# Output of a DFT surrogate for materials that may not exist (not simulated directly)

CrAs₂ (space group Cmc2₁, orthorhombic) | ML-r²SCAN | ρ(300 K): 69 μΩ·cm
Sm₈Pd₃Ru₂Au₃ (space group Pc, monoclinic) | ML-r²SCAN | shear modulus of elasticity: 27.3 GPa
Mg2BeS3 (space group Cmc21), interstitial Be | ML-r2SCAN+rVV10 with HSE06 band edges (remark: further charges may be stable) | transition level ε(0/-1) measured from the VBM: 4.21 eV
YGaO₃ (space group Pmc2₁, orthorhombic), (0 1 2) surface | ML-r²SCAN | surface energy: 1.42 J m⁻²
KLi2BO3 (space group Pnma) | ML-r2SCAN+rVV10 | me*: 0.60 m0
Ag₂CdSiSeS₃ (space group Cm, monoclinic), (1 2 0) surface | an ML model of the study of adsorption in HSE06+D4 (starting from r2SCAN+rVV10's structures) | E_ads of CO (HSE06+D4): -0.51 eV
Sr3Ta2MgS9 (space group P-3m1) | ML-r2SCAN+U (remark: without LO-TO splitting) | top zone-centre optical mode: 460 1/cm
ZrSn₃ (space group I4₁/amd, tetragonal) | ML-r²SCAN | E_form: -0.23 eV atom⁻¹
Cu(001)–YTaO₄(010) (M′-fergusonite type) interface | ML-r2SCAN+rVV10 with HSE06 band edges | Schottky barrier height for electrons: 1.03 eV
amorphous Ni42Co33Al16Zr9 | ML-r²SCAN (remark: a learned potential made the glass) | material density: 7.72 g/cm^3
SnSi₄ (space group Imma, orthorhombic), (0 0 1) surface | ML-r²SCAN | work function: 4.55 eV
a-SiMgTaOx (Si:Mg:Ta = 76:19:5) | ML-r²SCAN (remark: a learned potential made the glass) | estimated E_gap (incl. tail states): 4.20 eV
NaBiNiWO₆ (space group P2₁, monoclinic) | ML-r2SCAN+U | me*: 4.0 m0
MnPd(110) on top of HfGeO₄(112) | ML-r2SCAN+rVV10 (remark: this method failed a lab check) | work of separation: 2.05 J m⁻²
Zr₄GaGe (space group I422, tetragonal) | ML-r²SCAN | ρ(300 K): 35.0 μΩ·cm
Mg₆Se₅S (space group C2/m, monoclinic), sulfur vacancy | ML-DD-RSH-CAM (remark: further charges may be stable) | transition level ε(+1/0) measured from the VBM: 2.55 eV